Calculated results with some random noise added

Crystal; Symmetry; System; Functional; Remark; Result
monoclinic hafnium dioxide; -; (La_Hf–V_O) defect complex; approximate HSE06 hybrid DFT; at or just beyond a band edge in HSE06; (2-/3-) charge transition level below the CBM 0.11 eV
cubic diamond (carbon); -; (Al_C–O_C) defect complex; approximate HSE06 hybrid DFT; "Al_C–O_C(-3) may not be converged; at or just beyond a band edge in HSE06"; (2-/3-) charge transition level below the CBM 0.56 eV
monoclinic zirconium oxide; -; (La_Zr–Nb_Zr) defect complex; approximate HSE06 hybrid DFT; -; (0/-) charge transition level below the CBM 1.26 eV
indium gallium zinc oxide; P2/m, monoclinic; (Hf_In–F_i) defect complex, long-range-ordered alloy; approximate HSE06 hybrid DFT; "the host may rearrange around Hf_In–F_i(+1); Hf_In–F_i can rearrange into a lower defect"; (+/0) charge transition level below the CBM 2.06 eV
ZB gallium monoarsenide; -; (In_Ga–O_As) defect complex; approximate HSE06 hybrid DFT; -; (+/-) charge transition level below the CBM 0.43 eV
4H-carborundum; P63mc, hexagonal; (N_C–O_C) defect complex; approximate HSE06 hybrid DFT; -; (3+/2+) charge transition level below the CBM 1.72 eV
hafnium zirconate; Pc, monoclinic; (Y_Zr–Y_Zr) defect complex, long-range-ordered alloy; approximate HSE06 hybrid DFT; the host may rearrange around Y_Zr–Y_Zr(+1); (+/0) charge transition level below the CBM 4.65 eV
rutile GeO2; P42/mnm; Al on Ge's site; approximate HSE06 hybrid DFT; -; (0/-) charge transition level below the CBM 3.17 eV